Estimated by a model fitted to DFT

Crystal & Theory & Remark & Work of separation [J/m²] \\
\hline
Im-3m Na(110) on P-3m1 Zr5Te6(11-20) & ML-r2SCAN+rVV10 & - & 0.9 \\
CuZn(110)/TiSi(001) interface & ML-r2SCAN+rVV10 & this method has passed no lab check, and failed one on pairs that react & 2.7 \\